Surrogate-model predictions for known or invented materials.

When MoGaMgF6 (P-31c, No. 163) is calculated with ML-HSE06 hybrid DFT, the ε∞ is 2.44.